These calculated values have been blurred a little, so none is exact.

In the approximate DFT (r2SCAN) description of zinc substituted for germanium or silicon at the interface of Ge grown on Si(001) (1.69×10¹⁴ per cm²), the energy relative to the main interface site (in place of Si, in the third atomic layer of Si) is about 0.63 eV.
With exchange and correlation described by approximate HSE06 + SOC (Ansatz), the segregation energy from the bulk for Se substituting for Si in plane 2 (site 1, 4 Si neighbors) at the a-Co0.50Si0.50/Si interface, sample 2 is -1.8 eV.
For a W dopant on a Hf site adjacent to a F dopant on an O site in ordered Hf0.5Zr0.5O2 (Pc, an ordered alloy), we find the approximate DFT (r2SCAN) lowest energy found relative to the nearest pair (charge +3, 4.74 Å apart) to be about 0.1 eV.
For the segregation energy (from the interior of Si) of interstitial Cl at the GaP/Si(001) interface (1.69×10¹⁴ per cm²), approximate hybrid DFT (HSE06) yields about -0.05 eV.
Going by approximate r²SCAN+rVV10 with HSE06 band edges, the conduction offset (film less substrate) for the rhombohedral Al2O3 (0001)/Bi2Se3 (0001) interface should be 6.8 eV.
Approximate hybrid DFT (HSE06) predicts the shift of the band offsets (Si0.75Ge0.25 less Si) for Pb in place of Ge or Si at the interface of Si0.75Ge0.25 on Si(001) (1.69×10¹⁴ per cm²) (remark: the alloy is an ordered stand-in) to be 0.01 eV.
[approximate r²SCAN+rVV10 with HSE06 band edges] The electron barrier from the lower sheet into the upper for 1L-PtSe2/1L-GaTe is about -0.6 eV.
The short answer is that the approximate r²SCAN+rVV10 with HSE06 band edges hole barrier from the lower sheet into the upper for 1L-PtSSe/1L-HfNI (remark: this method failed a lab check: barrier for holes) is about 0.6 eV.
Based on approximate hybrid DFT (HSE06), the transition level below conduction band (-1/-3) for a H interstitial adjacent to an O vacancy in bromellite (BeO) is estimated at about 1.4 eV.
In approximate hybrid DFT (HSE06), the transition level below conduction band (0/-2) associated with an Y dopant on a Hf site adjacent to an Y dopant on a Hf site in ordered Hf0.5Zr0.5O2 (Pc, an ordered alloy) is about 5.0 eV.
Q: What is the approximate DFT (r2SCAN) binding energy (positive if they attract) (B_C(0) + Sc_Si(-1) → B_C–Sc_Si(-1)) for B on C's site next to Sc on Si's site in 4H-SiC (P63mc) (remark: B_C–Sc_Si can rearrange into a lower defect)? A: 0.87 eV.
For vacancy-mediated Mg diffusion on the Pt sublattice in fcc Pt, the solute-vacancy binding energy (positive if they attract) expected from approximate DFT (r2SCAN) is -0.07 eV.
For a Si-on-C antisite adjacent to a Cl dopant on a C site in 4H-SiC, the binding energy (positive if they attract) (Cl_C(+1) + Si_C(0) → Cl_C–Si_C(+1)) at the approximate hybrid DFT (HSE06) level of theory is about 0.06 eV.
